Machine-learning estimates, not calculations

Formula & Space group & Case & Method & Result \\
\hline
hafnon (HfSiO$_{4}$) & - & silver-lutetium pair (Ag$_{Si}$–Lu$_{Si}$) & estimated hybrid DFT (HSE06) & binding energy for (Ag$_{Si}$–Lu$_{Si}$)′′′ formed from Ag$_{Si}$′′ + Lu$_{Si}$′ (energy cost of separating the pair) -0.24 eV \\
rhombohedral LaAlO3 & R-3c & Be on Al's site next to interstitial N & surrogate hybrid DFT (HSE06) & binding energy for (Be$_{Al}$–N$_{i}$)$^{•••}$ formed from Be$_{Al}^{•}$ + N$_{i}^{••}$ (energy cost of separating the pair) 1.83 eV \\